Estimated by a model fitted to DFT

R-3m PtTe(0001) on Fm-3m Cu(110) by ML-predicted r2SCAN+rVV10 -> interface separation energy 1.59 J m-2
tetragonal YSi2(001)/perovskite YScO3(001) by ML-predicted r2SCAN+rVV10 (remark: this method failed a lab check: work of separation) -> interface separation energy 1.27 J m-2
orthorhombic BaPd(010)/tetragonal Sr2Nb5O9(001) by ML-predicted r2SCAN+rVV10 -> interface separation energy 0.91 J m-2
Cd(0001) bonded to WSi2(101) by ML-predicted r2SCAN+rVV10 (remark: this method has passed no lab check, and failed one on pairs that react) -> work of interfacial separation per unit area 1.51 J m-2